monoclinic Na2CuRuO4 in C2/c | ML-r2SCAN+U (remark: without LO-TO splitting) | top zone-centre optical mode: 634 cm⁻¹
film of La3S4 on gallium nitride (000-1) | ML-r2SCAN with HSE06 band edges (remark: this method failed a lab check) | n-type SBH: 1.03 eV
osmium(0001)/dititanium nitride (101) stack | ML-r2SCAN+rVV10 (remark: this method failed a lab check) | interfacial cleavage energy: 3.99 J m⁻²
trigonal Sr3Al3Sn2SbO14 in P321, vacant antimony site | ML-r2SCAN with HSE06 band edges (remark: further charges may be stable) | E(+/0) - E_VBM: 1.48 eV
tetragonal Ta2FePtSn2 in I-42d, vacant tin site, under the most favorable growth conditions for the defect | ML-r2SCAN with HSE06 band edges (remark: further charges may be stable) | energy of defect formation with the Fermi level at the gap centre: 4.76 eV
triclinic Ba4MnN4 in P-1 | ML-r2SCAN+rVV10 | modulus of rigidity: 19.5 GPa
tetragonal Ta2Be in I4/mcm | ML-r2SCAN+rVV10 | estimated energy gap: 0.00 eV
tetragonal V2Mo2C3(001) surface in I4/mmm | an ML model of the study of adsorption in HSE06+D4 (starting from r2SCAN's structures) | HSE06+D4 adsorption energy of hydrogen: -0.22 eV